These calculated values have been blurred a little, so none is exact

We ran approximate HSE06 on the complex formed by Cl replacing C and vanadium replacing Si in 4H-SiC and found that its transition level above valence band (+3/+2) is 0.53 eV.
We ran approximate HSE06 on Sr on Hf's site next to a vacancy of O in monoclinic HfO2 [P21/c] (remark: at or just beyond a band edge in HSE06) and found that its transition level above valence band (-2/-3) is 5.32 eV.